Note: every value here is a machine-learned estimate of the named method's result; none was calculated or measured. Some random noise has been added.

In estimated HSE06, the defect binding energy (pair and separate parts all uncharged, positive means bound) associated with the nearest-neighbour configuration of the H interstitial and substitutional Ru in Ge is about 2.1 eV.
Estimated HSE06 | 4H-SiC with one Re atom in place of a host Si atom sitting right next to one Zr atom in an interstitial position | binding energy (cost of moving the two defects far apart, all species neutral) | 4.1 eV
As for an interface between amorphous AlLaO3 and Ge(001) containing S occupying one Ge site (remark: an idealized interface; a learned potential made the glass), the interface segregation energy with estimated r2SCAN comes out at about -1.6 eV.
Estimated r2SCAN+rVV10 | the TiN(001)/bixbyite-type Y2O3(110) interface with 2.5e14 atoms/cm² of N (remark: this method failed a lab check: a work of adhesion's change between two substrates) | interfacial work of separation (both surfaces relaxed, impurity retained by the one that binds it more strongly) | 1.4 J/m2
Next is F at an interstitial site held at a vacant site bordered by three Se in substitutional positions in Ge, where estimated HSE06 puts the sequential binding energy (energy with which the preformed neutral cluster holds one further neutral interstitial) at about 1.7 eV.
Note on an adsorbed Li atom in the first coordination shell of the Pt adatom in monolayer MoSe2: pair stabilization energy (energy saved by combining two neutral defects into a neutral complex) with estimated HSE06 is about 1.2 eV.
If estimated r2SCAN is used for Co at an interstitial site at the plane of contact between Lu (hcp) and SiGe(110) (remark: an idealized interface), the resulting segregation energy (best interface site versus semiconductor bulk, negative values favour pile-up) is -1.9 eV.
